Machine-learning estimates, not calculations

When a film of ErMg(110) on InNbO4(110) is calculated with ML-predicted r2SCAN+rVV10 (remark: this method failed a lab check: work of separation), the work of separation W_sep is 3.24 J/m².